A fitted model's guesses for possibly hypothetical materials (not first-principles results)

* CuNi3Ag4Cl3F9 [Cmcm], at 300 K: ML-r2SCAN+U κ_lat without phonon-isotope scattering 1.35 W/m-K